Rough figures, taken from calculations and perturbed at random.

For the electron barrier for Fm-3m Ni(100) on P4/nmm PrOCl(001) (remark: this method failed a lab check: a barrier's change between two metals on one substrate; 4f levels left out), the approximate r2SCAN+rVV10 with HSE06 band edges value is about 2.17 eV.
Q: What is the approximate DFT-HSE06 transition level above valence band (+1/-1) for a Ca_Al-C_O pair in α-alumina (R-3c, No. 167)? A: about 3.7 eV.
Estimated electron barrier for monolayer ZrSe3 on Co(0001) (remark: the sheet didn't stay whole; this method failed a lab check: a barrier's change between two contacts, against spectra) (approximate r2SCAN+rVV10 with HSE06 band edges): 0.09 eV.
Using approximate DFT-HSE06, we find that the binding energy (positive if they attract) (between neutral defects) for a Si_B-B_N pair in h-boron nitride (P63/mmc, No. 194) is 1.68 eV.
What does approximate r2SCAN (VASP, relaxed) give for the segregation energy from the bulk of Ga_Si at the a-Ti0.50(Si,Ge)0.50/Si0.5Ge0.5 contact (sample 17, plane 1, site 1, neighbors: 1 Ti, 1 Ge, 3 Si)? about -0.7 eV.
For the valence offset (film less substrate) of a film of YFeO3(110) on NiTiO3(10-11), approximate r2SCAN+rVV10 with HSE06 band edges yields 0.66 eV.
Turning to B in place of Ge or Si at the interface of Ge on Si(111) (1.95×10¹⁴ per cm²), the approximate DFT-r2SCAN segregation energy (from the interior of Si) amounts to -0.52 eV.
Next is Zn incorporated on Al or Ga sites at the AlAs/GaAs(001) heterojunction interface (1.56×10¹⁴ per cm²), where approximate DFT-HSE06 puts the segregation energy (from the interior of GaAs) at 0.1 eV.
